tetragonal Gd4Cd3Ge6O21 in I4_1/acd by ML-DFT (r2SCAN) → first-order pressure coefficient of the electronic gap 30 meV/GPa
hexagonal AlMo4N3 in P6_3/mmc by ML-DFT (r2SCAN) → universal anisotropy index A^U 0.098
tetragonal GeHfZr in I4mm by ML-DFT (r2SCAN) → density of states at the Fermi level 0.584 per eV per atom
Mg2TaN3 in Immm by ML-r²SCAN shifted to the HSE06 gap → direct optical absorption onset E_onset at 1 μm⁻¹ 2.69 eV